Estimated by a model fitted to DFT

P63/mmc Co(0001) on F-43m BAs(110)
functional: ML-estimated r2SCAN+rVV10
remark: this method failed a lab check: work of separation
interface separation energy: 2.62 J m-2

rock-salt TbAs (100) on top of tetragonal CuAu (110)
functional: ML-estimated r2SCAN+rVV10
interface separation energy: 1.74 J m-2

WC-type ZrTe (11-20) on top of orthorhombic LiC (101)
functional: ML-estimated r2SCAN+rVV10
remark: this method failed a lab check: work of separation
interface separation energy: 0.79 J m-2

R3m NiS(11-20) on Fd-3m HfW2(100)
functional: ML-estimated r2SCAN+rVV10
interface separation energy: 4.42 J m-2

Pd (111) on Ta2O5 (111) (B-type pentoxide structure)
functional: ML-estimated r2SCAN+rVV10
remark: this method failed a lab check: a work of adhesion's change between two substrates
work of interfacial separation per unit area: 1.08 J m-2

TiN(001) on NaF(001) (rock salt structure)
functional: ML-estimated r2SCAN+rVV10
remark: this method failed a lab check: a work of adhesion's change between two substrates
work of interfacial separation per unit area: 0.4 J m-2

tetragonal VNi3 (101) on top of cubic GaP (111)B
functional: ML-estimated r2SCAN+rVV10
remark: this method failed a lab check: work of separation
interface separation energy: 3.61 J m-2

hexagonal V2AlC (0001) on top of AlB2-type YSi2 (10-11)
functional: ML-estimated r2SCAN+rVV10
interface separation energy: 3.7 J m-2